Machine-learning estimates, not calculations

[ML-estimated r²SCAN+rVV10] Fm-3m TiC(100) on Fm-3m Co2MnSn(110): work of separation = 2.89 J m⁻²